orthorhombic Tb2Ti6FeSb6 (terbium titanium iron antimonide) in #36; ML-r2SCAN; elastic stiffness C66: 59.9 GPa
IrNi6Zn in P4/mmm; ML-r2SCAN; interband ε_2 at 1.25 eV: 48.7